Estimates, from a fitted model

ML-estimated direct gap [electron volts]:
Co0.2Rh1.8O3 (R-3c) = 1.42
Ba0.9Mg0.1S = 3.52
Ag4Ca3Te2S9 = 2.07
Nb0.57Hf0.43N0.5O1.5 = 2.60
In2K3P3O12 = 5.89
CoIn3P3 = 0.99
Zr2La3Se7Cl27 = 3.58
MgP2 = 2.35
(HfH3NH3)3Bi2I9 = 1.93
V2Tl4PSe5S12 = 1.78
PbAl4C4 = 1.95
Cs7Sb2C2Br17 = 2.64
Al2As2Na2O9 = 6.02
La2ZnTe4 = 1.04
BeP2S6 = 3.19
VSbS4 = 1.29
Ga1.99Cu0.01Te2.99 = 1.07
Sb2MgS4 = 1.97
Ag3AsO3 = 2.55
LaGaO2.7F0.3 = 5.99
FeS0.2Si1.8 (Cmce) = 0.65
LaMoN3 = 1.91
BeTm2Se4 = 2.34
NdNaSe2 (R-3m) = 3.39
NiNa2C2 = 1.50
VAg3S4 (P-43m) = 1.86
La0.9Pr0.1N0.94 = 1.18
GaP0.99Bi0.01 = 2.35
Co4SiC4 (P6_3mc) = 0.77
I0.99Br0.01 = 1.40
PdNa2Si2 = 1.18
Zn0.9Cr0.1SO4 = 4.63